Machine-learning estimates, not calculations

crystal & functional & remark & W$_{sep}$ [J/m2] \\
\hline
cubic Ir(100) deposited on hexagonal Ru(10$\bar{1}$1) & ML-r2SCAN+rVV10 & - & 6.03 \\
monoclinic Bi$_{2}$In$_{4}$S$_{9}$(001) deposited on zinc-blende BeTe(110) & ML-r2SCAN+rVV10 & - & 0.92 \\
hexagonal WC(10$\bar{1}$0) deposited on hexagonal WS$_{2}$(0001) & ML-r2SCAN+rVV10 & this method failed a lab check: work of separation & 0.43 \\
tetragonal Si$_{3}$Ge(112) [diamond structure (110)] deposited on orthorhombic CaTiO$_{3}$(001) & ML-r2SCAN+rVV10 & - & 1.83 \\
Cmcm FeAl6(111) on P63/m Ti3Se4(10-10) & ML-r2SCAN+rVV10 & - & 1.36 \\
Pnma TlAgTe(001) on P-3m1 ZrS2(0001) & ML-r2SCAN+rVV10 & - & 0.28 \\
cubic NbN(100) deposited on rhombohedral NaRhO$_{2}$(10$\bar{1}$4) & ML-r2SCAN+rVV10 & this method failed a lab check: work of separation & 2.65 \\
Fm-3m Ca(110) on F-43m GaP(110) & ML-r2SCAN+rVV10 & this method failed a lab check: work of separation & 2.22 \\